Rough figures, taken from calculations and perturbed at random

formula  system  functional  remark  result
m-hafnia  Al_Hf–Zr_Hf pair  approximate HSE  -  binding energy (positive if they attract) (Al_Hf(0) + Zr_Hf(0) → Al_Hf–Zr_Hf(0)) 0.05 eV
alpha-aluminum oxide  C_Al–F_O pair  approximate HSE  C_Al–F_O can rearrange into a lower defect  transition level above valence band (+1/0) 4.64 eV